# Approximate values from a learned model for possibly hypothetical materials

When EuMo6S8 (space group P-31m) is calculated with ML-r²SCAN (remark: without LO-TO splitting), the highest Γ-point phonon frequency is 422 cm^-1.
When the (101) face of N$_{5}$Y$_{4}$ (space group I4/m) is calculated with ML-r²SCAN, the E$_{surf}$ is 1.17 J m-2.
When Cmcm ScSi(111) on P6$_{3}$/mmc Ti$_{2}$InN(0001) is calculated with ML-r2SCAN+rVV10 (remark: this method failed a lab check), the separation work is 3.62 J m-2.
When the TiSi-terminated Ti$_{5}$Si$_{3}$(10$\bar{1}$1)–Zn(0001) interface is calculated with ML-r2SCAN+rVV10 (remark: this method failed a lab check), the ideal work of separation (W$_{sep}$) is 2.40 J m-2.
When the Ibam SiS$_{2}$(100)/P6$_{3}$mc ZnO(0001)A heterojunction is calculated with ML-r2SCAN+rVV10 with HSE06 band edges, the valence band discontinuity ΔE$_{v}$ (positive if higher in the film) is 0.57 eV.
We ran ML-r²SCAN on CdFH (space group P2$_{1}$2$_{1}$2) and found that its ε$_{s}$ is 10.8.
When the NbSn$_{2}$/BeTe(001) metal-semiconductor junction is calculated with ML-r²SCAN, the interface energy per unit area is 0.85 J m-2.
When the GaN–In$_{0.125}$Al$_{0.625}$Ga$_{0.25}$N heterointerface, strained to In$_{0.1875}$Al$_{0.8125}$N (0001) is calculated with ML-HSE06 with spin–orbit coupling (remark: this method failed a lab check), the conduction band discontinuity ΔE$_{c}$ (positive if higher in the second layer) is 0.33 eV.